Q: What does ML-r²SCAN+rVV10 give for the Ir(110)/ML WSSe (Se side down) contact?
A: The unrelaxed work of separation is 1.52 J/m².

Task: estimate the ML-r2SCAN result for TaMo2Ni [F-43m].
Answer: plasma frequency 4.32 eV

Q: What does ML-HSE06 give for O$_{12}$H$_{14}$Br$_2$N$_2$PtSe [P$\bar{1}$, triclinic]?
A: The estimated band gap is 4.16 eV.

Q: What does ML-r2SCAN give for melt-quenched amorphous Sc$_{0.45}$Al$_{0.44}$Sr$_{0.06}$Si$_{0.05}$O$_{1.5}$ (remark: a learned potential made the glass)?
A: The estimated gap with tail states is 4.16 eV.

Q: What does ML-r2SCAN give for NbFe3AuN4 [Cm]?
A: The formation energy is -0.27 eV/atom.

Task: estimate the ML-HSE06 with spin–orbit coupling result for the In$_{0.25}$Ga$_{0.75}$As$_{0.1875}$Sb$_{0.8125}$/CdTe heterojunction on Hg$_{0.1875}$Cd$_{0.8125}$S(001) (remark: this method failed a lab check).
Answer: hole barrier from the first layer into the second 0.51 eV

Task: estimate the ML-r2SCAN result for melt-quenched amorphous Zn$_{0.85}$Ga$_{0.08}$W$_{0.07}$O$_{1.18}$ (remark: a learned potential made the glass).
Answer: static dielectric constant 13.5

Q: What does ML-r2SCAN give for Ca$_4$Li$_4$Si$_2$S$_5$ [P$\bar{3}$m1, trigonal] (T/K = 300)?
A: The isotopically pure lattice thermal conductivity is 5.5 W/(m K).

Task: estimate the ML-r²SCAN+rVV10 result for Pm-3m SrZrO3(100) on P63/mmc BaNiO3(11-20) (remark: this method failed a lab check).
Answer: work of separation 1.48 J/m²

Task: estimate the ML-r2SCAN result for a-HfSiO$_4$ covered by crystalline Hf$_3$AlN$_4$, interfacial oxygen 4.5 nm⁻² (remark: a learned potential made the glass; this method failed a lab check).
Answer: effective work function 4.11 eV

Task: estimate the ML-r2SCAN result for MoY$_2$SrTe$_6$ [P$\bar{3}$m1, trigonal].
Answer: estimated band gap 0.00 eV

Q: What does ML-r2SCAN give for a (171)-oriented surface of CuCo$_2$Ge$_4$ [Cmcm, orthorhombic]?
A: The surface energy is 1.21 J/m2.

Task: estimate the ML-r²SCAN+rVV10 with HSE06 band edges result for orthorhombic Si$_2$N$_2$O(010) with a hexagonal NbB$_2$(10$\bar{1}$1) overlayer (remark: this method failed a lab check).
Answer: electron barrier 4.05 eV

Task: estimate the ML-r2SCAN result for the (10-17) surface of Ba3(VO4)2 [R-3m] (from the bulk band edges).
Answer: ionization potential 6.28 eV

Task: estimate the ML-r2SCAN result for Hf as a dilute alloying solute in ruthenium [P6$_3$/mmc, hexagonal].
Answer: heat of solution from its element -0.52 eV

Q: What does ML-HSE06 give for melt-quenched amorphous O$_{0.55}$As$_{0.23}$Ge$_{0.22}$ (remark: a learned potential made the glass)?
A: The estimated gap without tail states is 3.55 eV.